Cu5SrSi3 in Cmcm, orthorhombic was studied in ML-r²SCAN, where its root-mean-square Fermi velocity equals 5.23 ×10⁵ m/s.